crystal, space group, functional, largest spin moment within a sphere [μB]
CoAgGa2, No. 123, ML-r2SCAN, 0.99
Zr5Zn4Ir, No. 123, ML-r2SCAN, 0.33